# Learned estimates of DFT results for materials that may not exist

Calculations on Sc$_2$Ru$_3$Pt (space group R-3m, no. 166) with ML-r²SCAN yield a universal anisotropic index of 0.43.